Estimated by a model fitted to DFT

{"formula": "monoclinic HfO2", "case": "first-neighbour pair formed by substitutional Si on the O site and an interstitial Fe atom", "xc": "ML-predicted HSE06", "binding energy for Si_O(+1) + Fe_i(+1) → Si_O–Fe_i(+2) [eV]": 1.34}
{"formula": "diamond cubic Si", "sg": "Fd-3m", "case": "first-neighbour pair formed by the Si_i defect and a single Pd atom replacing Si", "xc": "estimated HSE06", "binding energy (positive if they attract) (Pd_Si(0) + Si_i(0) → Pd_Si–Si_i(0)) [eV]": 2.47}
{"formula": "SiC", "sg": "F-43m", "case": "Re on the Si site paired with a Si vacancy in charge state -2, 3C", "xc": "ML-estimated r2SCAN", "migration enthalpy [eV]": 3.69}
{"formula": "rutile TiO2", "case": "+4 state of Mo(i)", "xc": "ML-predicted HSE06", "hopping barrier for long-range diffusion [eV]": 1.62}